crystal & symmetry & functional & remark & predicted band gap [eV] \\
\hline
Na3Bi3HgO7 & R3, rhombohedral & ML-HSE & - & 3.0 \\
KCo6O8 & Fm-3m & ML-HSE & - & 1.4 \\
Ca2MgSi2O7 & P-421m & ML-HSE & - & 6.3 \\
TmNiAs & P6_3/mmc, hexagonal & ML-HSE & 4f levels left out & 0.0 \\
Ca2VMo3F18 & F-43m, cubic & ML-HSE & - & 2.2 \\
Ag2CdBr4 & I-42m & ML-HSE & - & 2.8 \\
Ba7Ti4Fe7N22 & P4/mmm & ML-HSE & - & 0.0 \\
SmAuPb & P6_3/mmc, hexagonal & ML-HSE & 4f levels left out & 0.0 \\
Au2As3 & Pnma, orthorhombic & ML-HSE & - & 0.0 \\
C10H10I2N2OS & P-1, triclinic & ML-HSE & - & 3.1 \\
CuOs2Te6 & Pbca, orthorhombic & ML-HSE & - & 0.1 \\
MgZnBeS3 & P2_1/c, monoclinic & ML-HSE & - & 4.3 \\